Machine-learning estimates for real and hypothetical materials (not calculations)

We ran ML-r2SCAN on SmGeAsO<sub>6</sub> [P312, #149] (remark: without LO-TO splitting) and found that its highest phonon wavenumber at q = 0 (without LO–TO splitting) is 748 1/cm.
We ran ML-r2SCAN on PbCr<sub>2</sub>O<sub>3</sub>F<sub>2</sub> [P31m, #157] (remark: without LO-TO splitting) and found that its highest phonon wavenumber at q = 0 (without LO–TO splitting) is 676 1/cm.
When Mg<sub>3</sub>Mn<sub>7</sub>Al<sub>3</sub>SbSe<sub>20</sub> [Cm, #8] is calculated with ML-r2SCAN (remark: without LO-TO splitting), the highest phonon wavenumber at q = 0 (without LO–TO splitting) is 344 1/cm.
We ran ML-HSE06 on BeGeN<sub>2</sub> [Pna2<sub>1</sub>, #33] (remark: without LO-TO splitting) and found that its highest phonon wavenumber at q = 0 (without LO–TO splitting) is 886 1/cm.
When Y<sub>4</sub>N<sub>2</sub>Te<sub>2</sub>Se [C2/m, #12] is calculated with ML-r2SCAN (remark: without LO-TO splitting), the highest phonon wavenumber at q = 0 (without LO–TO splitting) is 624 1/cm.
We ran ML-r2SCAN+rVV10 on MgCr<sub>2</sub>V<sub>2</sub>Se<sub>8</sub> [Imm2, #44] (remark: without LO-TO splitting) and found that its highest phonon wavenumber at q = 0 (without LO–TO splitting) is 320 1/cm.
We ran ML-r2SCAN+U on NaMg6V3F20 [Imm2] (remark: without LO-TO splitting) and found that its highest phonon wavenumber at q = 0 (without LO–TO splitting) is 590 1/cm.
We ran ML-r2SCAN on Li<sub>2</sub>Co(SeO<sub>4</sub>)<sub>2</sub>·2H<sub>2</sub>O [P-1, #2] (remark: without LO-TO splitting) and found that its highest phonon wavenumber at q = 0 (without LO–TO splitting) is 3540 1/cm.
When FeRhO<sub>2</sub>(SO<sub>4</sub>) [C2, #5] is calculated with ML-r2SCAN+U (remark: without LO-TO splitting), the highest phonon wavenumber at q = 0 (without LO–TO splitting) is 1096 1/cm.
When Cu2Cr3RhTe8 [R-3m] is calculated with ML-r2SCAN (remark: without LO-TO splitting), the highest phonon wavenumber at q = 0 (without LO–TO splitting) is 239 1/cm.
We ran ML-r2SCAN+U on Mg<sub>3</sub>Ni<sub>5</sub>O<sub>8</sub> [R-3m, #166] (remark: without LO-TO splitting) and found that its highest phonon wavenumber at q = 0 (without LO–TO splitting) is 574 1/cm.
When Zr<sub>2</sub>SbB [P6<sub>3</sub>/mmc, #194] is calculated with ML-r2SCAN (remark: without LO-TO splitting), the highest phonon wavenumber at q = 0 (without LO–TO splitting) is 549 1/cm.